Estimated by a model fitted to DFT

cubic PbSe(100)/tetragonal Ba2CaWO6(110) by ML-estimated r²SCAN+rVV10 → work of separation 1 J/m²
β-Mo2N(101)/orthorhombic MgSiN2(100) by ML-estimated r²SCAN+rVV10 (remark: this method failed a lab check: work of separation) → work of separation 2.8 J/m²
tetragonal TiAlN2(110) [rock salt (100)]/cubic TiNiSn(110) by ML-estimated r²SCAN+rVV10 (remark: this method failed a lab check: work of separation) → work of separation 1.8 J/m²
Fdd2 Y3Ge5(001) on Pm-3m SmRh(110) by ML-estimated r²SCAN+rVV10 → work of separation 2.5 J/m²
C2/m TaSb2(20-1) on R-3m LiPb(11-20) by ML-estimated r²SCAN+rVV10 → work of separation 1 J/m²
Pm-3m LaPb3(110) on Pnma ScAlO3(100) by ML-estimated r²SCAN+rVV10 (remark: this method failed a lab check: work of separation) → work of separation 1.5 J/m²
Pm-3m Cu3Au(100) on P-3m1 Ho2O2Se(01-11) by ML-estimated r²SCAN+rVV10 (remark: this method failed a lab check: work of separation) → work of separation 1.5 J/m²
CsCl-type TbZn(100)/hexagonal NiSb(10-10) by ML-estimated r²SCAN+rVV10 → work of separation 2.6 J/m²
tetragonal V8N(110)/B2 TiRe(100) by ML-estimated r²SCAN+rVV10 → work of separation 7.1 J/m²
α-Ti3SiC2(0001)/hexagonal Y5Ge3(10-10) by ML-estimated r²SCAN+rVV10 → work of separation 3.2 J/m²
antifluorite Rh2P(111)/orthorhombic CrSBr(001) by ML-estimated r²SCAN+rVV10 (remark: this method failed a lab check: work of separation) → work of separation 0.5 J/m²
R-3m Ti8C5(01-12) on Pm-3m Na3OCl(100) by ML-estimated r²SCAN+rVV10 (remark: this method failed a lab check: work of separation) → work of separation 2.1 J/m²
aragonite-type LaBO3(101)/cubic Rb2TeCl6(100) by ML-estimated r²SCAN+rVV10 → work of separation 0.3 J/m²
F-43m AlP(110) on I-42d ZnGeAs2(100) by ML-estimated r²SCAN+rVV10 → work of separation 1.2 J/m²
rhombohedral Pt3Te4(0001)/monoclinic NbAs2(20-1) by ML-estimated r²SCAN+rVV10 → work of separation 0.8 J/m²
tetragonal NbAs(103)/antiperovskite Ti3AlN(110) by ML-estimated r²SCAN+rVV10 → work of separation 3.7 J/m²